| compound | symmetry | system | functional | remark | result |
|---|---|---|---|---|---|
| Ti2AlC(0001) [P63/mmc]/ZnS(110) [F-43m] Schottky contact, fit 2 | - | - | ML-r2SCAN+rVV10 with HSE06 band edges | this method failed a lab check | Schottky barrier Φ_n 0.74 eV |
| orthorhombic Ca3Ir6Pt3Rh5Zr2 | Cmc21 | - | ML-r2SCAN | - | electron-phonon resistivity at 300 K 46.1 μΩ cm |
| Ta(110)/CdF2(111) interface | - | - | ML-r2SCAN+rVV10 | this method failed a lab check | work of interfacial separation per unit area 1.83 J m⁻² |
| orthorhombic Nb3S8TmV | Cmcm | (001) facet | an ML model of the study of adsorption in HSE06+D4 (starting from r2SCAN+rVV10's structures) | - | ΔE_O* (HSE06+D4) -0.59 eV |
| tetragonal C5Zr4 | I4/m | (001) facet | ML-r2SCAN | - | E_ads of OH (r2SCAN) -0.94 eV |
| non-crystalline Te-Ga-Sn-Se (14 at.% Ga, 10 at.% Sn and 5 at.% Se, balance Te) | - | - | ML-r2SCAN+rVV10 | a learned potential made the glass | mass density (ρ) 5.64 g/cm^3 |
| trigonal AlOs3V2 | P-3m1 | - | ML-r2SCAN | - | formation energy -0.47 eV atom⁻¹ |
| AuRh on top of amorphous ZrO2 | - | - | ML-r2SCAN | a learned potential made the glass; this method failed a lab check | EWF 4.88 eV |
| Nd2HfS5 | Pnma | - | ML-TASK | 4f levels left out | estimated E_g 2.08 eV |
| trigonal CuLi2NiSnZr3 | P3m1 | - | ML-r2SCAN | - | B_0 101 GPa |
| orthorhombic MnOsZr | Imma | - | ML-r2SCAN | - | formation energy -0.37 eV atom⁻¹ |
| Ba(SCN)Cl | P21/m | - | ML-r2SCAN | - | B_0 28.5 GPa |
| monoclinic Cl8Ga2V | C2/c | - | ML-HSE06 | - | electronic contribution to the dielectric constant 2.87 |
| monoclinic MnNbO6Sr2 | C2/m | - | ML-HSE06 | - | estimated E_g 2.26 eV |
| Nb2CN | P63/mmc | - | ML-r2SCAN, quasi-harmonic to first order | - | r2SCAN-calculated average linear thermal expansivity at T = 300 K 5.7 ppm/°C |
| rhombohedral N24Pd8Zr27 | R32 | - | ML-r2SCAN | - | B_0 218 GPa |